Calculated results with some random noise added

| formula | space group | system | method | remark | result |
|---|---|---|---|---|---|
| α-Al2O3 | - | F_O-La_Al complex | approximate HSE06 | - | binding energy when E_F lies at mid-gap 0.52 eV |
| ZnTe | F-43m | substitutional N on the Te site immediately neighbouring Al at a site normally held by Zn | approximate HSE06 | - | complex binding energy for total charge 0 0.68 eV |
| garnet Y3Al5O12 | - | interstitial Cl atom carrying total charge +1 | approximate HSE06 | - | kinetic barrier to long-range diffusion (in all three dimensions) 1.12 eV |
| bulk hexagonal BN | - | boron vacancy beside carbon replacing a nitrogen atom | approximate HSE06 | C_N–v_B can rearrange into a lower defect; v_B can rearrange into a lower defect | binding energy (attraction positive) for C_N(-1) + v_B(-1) → C_N–v_B(-2) 0.82 eV |